Task: estimate the ML-r²SCAN result for Sc2Ga3Co3O12 (space group No. 2) (temperature: 300).
Answer: isotopically pure average lattice thermal conductivity at 300 K (r2SCAN, BTE) 14.9 W m⁻¹ K⁻¹

Task: estimate the ML-HSE06 result for La3O3Se (space group No. 12).
Answer: estimated VBM–CBM gap 0.79 eV

Q: What does ML-r²SCAN give for the (001) surface of RuIn (space group P4/nmm)?
A: The workfunction is 3.62 eV.

Task: estimate the ML-r²SCAN+U result for Tl2Cr6Te2Pt3O25 (space group No. 58).
Answer: bulk modulus B_0 132 GPa

Q: What does ML-r²SCAN give for BaCu8P4 (space group I4/m)?
A: The bulk resistivity at room temperature is 34.6 μΩ·cm.

Task: estimate the ML-r²SCAN result for a Pb gate on amorphous SiO2 (remark: a learned potential made the glass; this method failed a lab check).
Answer: effective metal work function 3.89 eV

Q: What does ML-HSE06 give for a P-on-S substitution in RaMnS2 (space group No. 12) (remark: further charges may be stable)?
A: The trap level E_t − E_v (0/+) is 0.62 eV.

Task: estimate the ML-r²SCAN+rVV10 result for the AgMg(110)/YF3(010) interface (remark: this method failed a lab check).
Answer: ideal work of separation 0.43 J/m2